Formula	Space group	Theory	Elastic modulus c11 [GPa]
CaSO4	Cmcm	ML-r2SCAN	136
LuNa3F6	R3	ML-r2SCAN	80
Zn3Ga3Zr2	Pmmm	ML-r2SCAN	209
Ba8Se3S4	C2/m	ML-r2SCAN+rVV10	67
YLaRu2Ge2	P63mc	ML-r2SCAN	186
CH8NdLiN2O	C2/c	ML-r2SCAN+rVV10	53
Si2AsSe2S	Cmc21	ML-r2SCAN	61
Mn3Al	I4/mmm	ML-r2SCAN	154
Ir5Rh2Cu	I4/mmm	ML-r2SCAN	506
CaGa4O7	Pmn21	ML-r2SCAN+rVV10	69
Co2GaB	Cmcm	ML-r2SCAN	327
MgCaP2O7	P-1	ML-r2SCAN+U	169
Sn2Pt4YLa	P-6m2	ML-r2SCAN	209
Ca2La3As8Ru3	P2	ML-r2SCAN+rVV10	142
AuNi6Fe	C2	ML-r2SCAN	307
Ir3Ag5Cu3Ga3Ti6	P-4m2	ML-r2SCAN	246